Predictions of a model fitted to DFT for possibly hypothetical materials (not simulated directly):

formula	space group	case	method	result
Ga2S2Se	Imm2	-	ML-r2SCAN+rVV10, quasi-harmonic to first order	r2SCAN-calculated average linear thermal expansivity at T = 300 K 8.7 ppm/°C
Tl2Zn3AgWO8	P-1	neutral Zn vacancy, Zn-rich	ML-r2SCAN	formation energy E_f 3.47 eV
Ca2Co4Ni6GeIr3	P1	-	ML-r2SCAN	Drude plasma frequency 2.63 eV
MgTi3Fe8	P3m1	-	ML-r2SCAN	Drude plasma frequency 2.87 eV